Estimates from a network trained on simulations for possibly hypothetical materials (not calculations).

At the ML-r²SCAN level, the Pt host with Mn solute at T = 550 K shows a free energy of grain boundary segregation of 0.1 eV. At the ML-r²SCAN+U and HSE06 level, F5 Fe6 O7 [Pm] shows an ion-clamped dielectric constant of 5.4. At the ML-r²SCAN and r²SCAN+rVV10 level, Au1 Cd1 S2 [P1̄] shows an ion-clamped dielectric constant of 9. According to ML-r²SCAN on a learned potential's paths, O vacancy (v(O)) diffusion in Dy1 O4 Sb1 [P1̄] (ion charge: -2, path: the easiest) has a barrier height for migration of 0.8 eV. At the ML-r²SCAN level, a-SiO₂ covered by LuZr (remark: a learned potential made the glass) shows a work of adhesion W_ad for rigid separation of 3.2 J/m2. According to ML-r²SCAN+rVV10, melt-quenched amorphous Al₀.₆Si₀.₂₃B₀.₁₇Ox (remark: a learned potential made the glass) has a ρ of 2.7 g/cc. At the ML-r²SCAN level, a-Fe–Co–Zr (57 at.% Fe, 31 at.% Co and 12 at.% Zr) (remark: a learned potential made the glass) shows a formation energy E_f of 0.0 eV/atom. At the ML-r²SCAN level, Cu1 Ge3 Mg5 Sn3 Sr1 [C2/m] shows a predicted energy gap of 0.0 eV. According to ML-r²SCAN with HSE06 band edges, a Te antisite on the Cd site in Cd2 Hg2 Te5 Zn1 [C2] (in the growth limit that most favours this defect) (remark: further charges may be stable) has a formation energy (E_F = E_g/2) of 1.3 eV. According to ML-r²SCAN+rVV10 with HSE06 band edges, cubic Bi₄Si₃O₁₂(100) on cubic Si(100) has a VBO (Bi₄Si₃O₁₂ relative to Si) of -2.4 eV. According to ML-r²SCAN, a-Ti–Al–B (65 at.% Ti, 15 at.% Al and 20 at.% B) (remark: a learned potential made the glass) has a ρ of 4.2 g/cc. According to ML-r²SCAN, Pt on InGaP2(001) has an interfacial energy of -1.2 J/m2.